Estimated by a model fitted to DFT

At the surrogate r²SCAN+rVV10 level, V(110) on MoO2(−101) (tugarinovite structure) (remark: this method has passed no lab check, and failed one on pairs that react) shows a work of interfacial separation per unit area of 4.62 J m-2.
According to surrogate r²SCAN+rVV10, P-3m1 Ni2In3(01-11) on F-43m AlSb(110) (remark: this method failed a lab check: work of separation) has an interface separation energy of 1.31 J m-2.
According to surrogate r²SCAN+rVV10, tetragonal WSi₂(001) with an orthorhombic Ir₃Si₄(100) overlayer has an interface separation energy of 3.29 J m-2.
According to surrogate r²SCAN+rVV10, cubic GeTe(100) with a rutile-type RuO₂(110) overlayer (remark: this method failed a lab check: work of separation) has an interface separation energy of 1.34 J m-2.
At the surrogate r²SCAN+rVV10 level, Im-3m W(111) on I4/mcm Ir3Si(001) shows an interface separation energy of 5.98 J m-2.
At the surrogate r²SCAN+rVV10 level, W-terminated WC(0001) covered by Be(0001) (remark: this method has passed no lab check, and failed one on pairs that react) shows a work of interfacial separation per unit area of 4.58 J m-2.
At the surrogate r²SCAN+rVV10 level, Ca-terminated CaZrO₃(010) covered by Ag(001) (remark: this method failed a lab check: a work of adhesion's change between two substrates) shows a work of interfacial separation per unit area of 0.81 J m-2.
According to surrogate r²SCAN+rVV10, P63/mmc NiSb(10-11) on P63/mmc Mg(0001) has an interface separation energy of 1.94 J m-2.
At the surrogate r²SCAN+rVV10 level, Pbcn W2C(010) on R-3m PtTe(0001) shows an interface separation energy of 2.19 J m-2.
At the surrogate r²SCAN+rVV10 level, Cmcm NbB(001) on Fm-3m KF(100) (remark: this method failed a lab check: work of separation) shows an interface separation energy of 0.53 J m-2.
At the surrogate r²SCAN+rVV10 level, rhombohedral KSmS₂(101̄4) with a cubic CaSe(100) overlayer shows an interface separation energy of 0.94 J m-2.
According to surrogate r²SCAN+rVV10, tetragonal InGaSb₂(100) [zincblende (110)] with an orthorhombic Nb₃B₄(001) overlayer (remark: this method failed a lab check: work of separation) has an interface separation energy of 2.62 J m-2.
At the surrogate r²SCAN+rVV10 level, hexagonal SrCuAs(0001) with a D0a Cu₃Al(001) overlayer (remark: this method failed a lab check: work of separation) shows an interface separation energy of 1.14 J m-2.
According to surrogate r²SCAN+rVV10, cubic Si(110) with a CaF2-type NiSi₂(110) overlayer (remark: this method failed a lab check: work of separation) has an interface separation energy of 2.52 J m-2.
At the surrogate r²SCAN+rVV10 level, VC(110) covered by Ta(110) (remark: this method has passed no lab check, and failed one on pairs that react) shows a work of interfacial separation per unit area of 5.71 J m-2.
At the surrogate r²SCAN+rVV10 level, CsCl-type TiTc(100) with a cubic Sc₃InN(100) overlayer shows an interface separation energy of 5.01 J m-2.
According to surrogate r²SCAN+rVV10, cubic ZnS(111)B with an orthorhombic NiGe(101) overlayer (remark: this method failed a lab check: work of separation) has an interface separation energy of 1.21 J m-2.
According to surrogate r²SCAN+rVV10, orthorhombic perovskite SrRuO₃(010) with a cubic Laves phase YRh₂(110) overlayer has an interface separation energy of 3.21 J m-2.
According to surrogate r²SCAN+rVV10, cubic LaMg₂(100) with a trigonal IrGe₄(101̄1) overlayer has an interface separation energy of 2.6 J m-2.
At the surrogate r²SCAN+rVV10 level, palmierite-type Sr₃V₂O₈(011̄5) with a face-centered cubic Au(110) overlayer (remark: this method failed a lab check: work of separation) shows an interface separation energy of 0.76 J m-2.
According to surrogate r²SCAN+rVV10, orthorhombic GeS(100) with a hexagonal BeO(112̄0) overlayer has an interface separation energy of 0.34 J m-2.
According to surrogate r²SCAN+rVV10, tetragonal Mo₂B(001) with a hexagonal Ru(101̄1) overlayer has an interface separation energy of 6.14 J m-2.
According to surrogate r²SCAN+rVV10, cubic Laves phase NdPt₂(100) with a hexagonal SrPd₅(101̄0) overlayer has an interface separation energy of 3.52 J m-2.
At the surrogate r²SCAN+rVV10 level, C11b TaNi₂(112) with an orthorhombic Cr₃C₂(001) overlayer shows an interface separation energy of 4.65 J m-2.
At the surrogate r²SCAN+rVV10 level, tetragonal InGaP₂(001) [zincblende (100)] with a cubic PtSn₂(111) overlayer (remark: this method failed a lab check: work of separation) shows an interface separation energy of 1.1 J m-2.
At the surrogate r²SCAN+rVV10 level, rhombohedral ZnGeO₃(0001) with a hexagonal Ti(0001) overlayer (remark: this method failed a lab check: work of separation) shows an interface separation energy of 2.46 J m-2.
According to surrogate r²SCAN+rVV10, rhombohedral CuAlO₂(011̄2) with a tetragonal InGaAs₂(100) [zincblende (110)] overlayer has an interface separation energy of 0.77 J m-2.
According to surrogate r²SCAN+rVV10, tetragonal Pt₂Si(101) with a face-centered cubic Au(100) overlayer has an interface separation energy of 2.4 J m-2.
According to surrogate r²SCAN+rVV10, Fm-3m HgF2(110) on Pm-3m ScF3(100) has an interface separation energy of 0.86 J m-2.
According to surrogate r²SCAN+rVV10, I-42d CuBSe2(110) on I-42d CuPN2(110) has an interface separation energy of 0.65 J m-2.
According to surrogate r²SCAN+rVV10, ferroelectric orthorhombic HfO₂(110) with a monoclinic InTaO₄(110) overlayer has an interface separation energy of 3.5 J m-2.
At the surrogate r²SCAN+rVV10 level, tetragonal Ta₂B(001) with a cubic Co₂MnGa(110) overlayer shows an interface separation energy of 4.75 J m-2.